Pt6Pd5Sb (space group Immm, orthorhombic) was studied in ML-r2SCAN meta-GGA, where its avg. Im ε_inter for λ from 800 to 2500 nm equals 65.1.
La6CuP4Pd13 (space group Im-3m) was studied in ML-r2SCAN meta-GGA, where its avg. Im ε_inter for λ from 800 to 2500 nm equals 27.6.
KCa3P4 (space group Immm, orthorhombic) was studied in ML-r2SCAN meta-GGA, where its avg. Im ε_inter for λ from 800 to 2500 nm equals 1.8.
Within ML-r2SCAN meta-GGA, AlCa4Si3 (space group Pmm2, orthorhombic) is found to have an avg. Im ε_inter for λ from 800 to 2500 nm of 9.2.
Within ML-r2SCAN meta-GGA, PdGa6 (space group Cmcm) is found to have an avg. Im ε_inter for λ from 800 to 2500 nm of 82.3.
Zn6IrNi5 (space group Cmmm, orthorhombic) was studied in ML-r2SCAN meta-GGA, where its avg. Im ε_inter for λ from 800 to 2500 nm equals 32.8.
Ge2PtAu (space group P4/mmm) was studied in ML-r2SCAN meta-GGA, where its avg. Im ε_inter for λ from 800 to 2500 nm equals 43.0.
Within ML-r2SCAN meta-GGA, Mg5Fe (space group C2/m) is found to have an avg. Im ε_inter for λ from 800 to 2500 nm of 47.1.